Estimated by a model fitted to DFT

Compound & Symmetry & Case & Theory & Result \\
\hline
rutile GeO2 & P42/mnm & Lu on Ge's site next to Ti on Ge's site & estimated HSE06 & pair binding energy (neutral pair from neutral constituents, positive if bound) 0.2 eV \\
AlN & - & manganese–oxygen complex (Mn$_{Al}$–O$_{N}$) & surrogate HSE06 & pair binding energy (neutral pair from neutral constituents, positive if bound) 4.12 eV \\
cubic In$_{2}$O$_{3}$ & - & copper–lithium complex (Cu$_{i}$–Li$_{i}$) & ML-estimated HSE06 & pair binding energy ((Cu$_{i}$–Li$_{i}$)$^{•••}$ from Cu$_{i}^{••}$ + Li$_{i}^{•}$, positive if bound) -0.53 eV \\
monoclinic HfO$_{2}$ & - & lithium–strontium complex (Li$_{Hf}$–Sr$_{Hf}$) & surrogate HSE06 & pair binding energy ((Li$_{Hf}$–Sr$_{Hf}$)′′′′′ from Li$_{Hf}$′′′ + Sr$_{Hf}$′′, positive if bound) -0.89 eV \\
h-BN & No. 194 & beryllium–phosphorus complex (Be$_{B}$–P$_{N}$) & estimated HSE06 & pair binding energy (neutral pair from neutral constituents, positive if bound) 1.71 eV \\
zinc-blende GaAs & F-43m & Lu on Ga's site next to interstitial F & surrogate HSE06 & pair binding energy ((Lu$_{Ga}$–F$_{i}$)′ from Lu$_{Ga}^{×}$ + F$_{i}$′, positive if bound) 0.44 eV \\
GaN & - & bromine–germanium complex (Br$_{N}$–Ge$_{Ga}$) & ML-predicted HSE06 & pair binding energy ((Br$_{N}$–Ge$_{Ga}$)$^{•••}$ from Br$_{N}^{••}$ + Ge$_{Ga}^{•}$, positive if bound) -1.26 eV \\
4H-SiC & - & beryllium–oxygen complex (Be$_{Si}$–O$_{Si}$) & ML-predicted HSE06 & pair binding energy (neutral pair from neutral constituents, positive if bound) 2.89 eV \\